Estimates for ideal, clean interfaces

Q: What does estimated r2SCAN+rVV10 give for an Y5Si3 (10-10)/Ag (100) stack?
A: The ideal work of separation (W_sep) is 2.18 J m⁻².

Task: estimate the estimated r2SCAN+rVV10 result for a DyH2 (111)/hexagonal NbN (10-10) stack.
Answer: ideal work of separation (W_sep) 2.35 J m⁻²

Task: estimate the estimated r2SCAN+rVV10 result for P-6m2 WC(10-10) on Pnna BiNbO4(110) (remark: this method failed a lab check: work of separation).
Answer: ideal work of separation (W_sep) 1.01 J m⁻²

Task: estimate the estimated r2SCAN+rVV10 result for a MgAu (111)/OsAl2 (001) stack (remark: this method failed a lab check: work of separation).
Answer: ideal work of separation (W_sep) 2.51 J m⁻²

Q: What does estimated r2SCAN+rVV10 give for Fd-3m Ti2C(100) on P6/mmm AlB2(10-11)?
A: The ideal work of separation (W_sep) is 3.13 J m⁻².

Q: What does estimated r2SCAN+rVV10 give for a TbTe (100)/Cu3Al (021) stack?
A: The ideal work of separation (W_sep) is 1.54 J m⁻².

Task: estimate the estimated r2SCAN+rVV10 result for a Nb2AlC (0001)/MoN (11-20) stack.
Answer: ideal work of separation (W_sep) 4.42 J m⁻²

Q: What does estimated r2SCAN+rVV10 give for I4/mmm TiAl3(001) on P63mc MgTe(11-20) (remark: this method failed a lab check: work of separation)?
A: The ideal work of separation (W_sep) is 1.21 J m⁻².

Q: What does estimated r2SCAN+rVV10 give for Fm-3m HfN(100) on Fm-3m PaAs(100)?
A: The ideal work of separation (W_sep) is 1.62 J m⁻².

Q: What does estimated r2SCAN+rVV10 give for a ZrSi (010)/YB2 (11-20) stack?
A: The ideal work of separation (W_sep) is 2.53 J m⁻².

Task: estimate the estimated r2SCAN+rVV10 result for Pm-3m AuZn(110) on Pnma Ru2Si(010).
Answer: ideal work of separation (W_sep) 3.11 J m⁻²

Task: estimate the estimated r2SCAN+rVV10 result for a LuMg (111)/Gd2BiO2 (101) stack.
Answer: ideal work of separation (W_sep) 2.43 J m⁻²